According to ML-HSEsol, AgAu₄H₃Br₂ (C222₁, orthorhombic) has an ε∞ of 5.68.
According to ML-r²SCAN, PdCu₅Si₂ (Pbam, orthorhombic) has an enthalpy of formation of -0.10 eV atom⁻¹.
At the ML-r²SCAN level, a neutral vacant N site in Ba₃MnN₄ (Pbca, orthorhombic) (N-rich limit) shows a defect formation enthalpy ΔHf of 1.19 eV.
According to ML-r²SCAN, TiPd₃Au₂ (Cmmm, orthorhombic) has an enthalpy of formation of -0.45 eV atom⁻¹.